GaAl3N4 in Pm, C on N's site
functional: ML-DFT-HSE06
remark: further charges may be stable
transition level above valence band (+1/0): 0.64 eV

Cu2MgSiSe2O2 in Fmm2, N on Si's site
functional: ML-r2SCAN with HSE06 band edges
remark: further charges may be stable
transition level above valence band (+1/0): 0.56 eV

As4Ba3Si2 in C2/c, Te incorporated on the As sublattice (Te_As)
functional: ML-r2SCAN+rVV10 with HSE06 band edges
remark: further charges may be stable
transition level above valence band (+1/0): 1.31 eV

magnesium pyrovanadate in P21/c, In incorporated on the Mg sublattice (In_Mg)
functional: ML-r2SCAN with HSE06 band edges
remark: further charges may be stable
transition level above valence band (+1/0): 3.63 eV

HfO2 in Pca21, Si on Hf's site
functional: ML-DFT-HSE06
remark: further charges may be stable
transition level above valence band (+1/0): 0.97 eV

CsS2Sc in C2/c, Sr incorporated on the Cs sublattice (Sr_Cs)
functional: ML-r2SCAN+rVV10 with HSE06 band edges
remark: further charges may be stable
transition level above valence band (+1/0): 3.32 eV

MgGa2O4 in Imma, N on O's site
functional: ML-r2SCAN with HSE06 band edges
remark: further charges may be stable
transition level above valence band (+1/0): 1.28 eV

ClO4ScW in P4/nmm, W interstitial (W_i)
functional: ML-r2SCAN with HSE06 band edges
remark: further charges may be stable
transition level above valence band (+1/0): 3.84 eV

sodium aluminum fluoride in Pna21, Al interstitial (Al_i)
functional: ML-DFT-HSE06
remark: further charges may be stable
transition level above valence band (+1/0): 8.08 eV

CuF2 in P42/mnm, S on F's site
functional: ML-DFT-HSE06
remark: further charges may be stable
transition level above valence band (+1/0): 1.14 eV

yttrium oxytungstate in P212121, N incorporated on the O sublattice (N_O)
functional: ML-r2SCAN with HSE06 band edges
remark: further charges may be stable
transition level above valence band (+1/0): 2.06 eV

tin(IV) nitride in Fd-3m, S incorporated on the N sublattice (S_N)
functional: ML-r2SCAN with HSE06 band edges
remark: further charges may be stable
transition level above valence band (+1/0): 1.66 eV